Estimates from a network trained on simulations.

[ML-r2SCAN with HSE06 band edges] columbite-type magnesium niobate, aluminum atom occupying a magnesium lattice site (remark: further charges may be stable): transition level ε(1+/0) measured from the VBM = 4.3 eV
[ML-DD-RSH-CAM] BeMo4O8(PO4)2 [I-42m], niobium atom occupying a molybdenum lattice site (remark: further charges may be stable): acceptor ionization energy (0/1-) = 3.1 eV
[ML-r2SCAN+rVV10 with HSE06 band edges] Sb2Te3(0001) with a tetragonal BaTiO3(100) overlayer: valence-band offset (BaTiO3 minus Sb2Te3) = -2.0 eV
[ML-r2SCAN, quasi-harmonic to first order] Ca2PuBi6O14 [Ama2]: mean linear thermal expansion coefficient at room temperature from r2SCAN = 11 ppm/K
[ML-DFT (r2SCAN)] Be5Te8 [C2/m]: effective mass of a hole (m*h) = 0.4 m_0
[ML-r2SCAN+rVV10] Ni3H12N6O14 [R32]: electron effective mass = 13 m_0
[ML-DFT (r2SCAN)] Li2Cu2Si4O11 [P-1]: electron effective mass = 22 m_0
[ML-r2SCAN+rVV10 with HSE06 band edges] YAg(110) contact on CaP(10-10) (remark: this method failed a lab check): electron Schottky barrier = 0.2 eV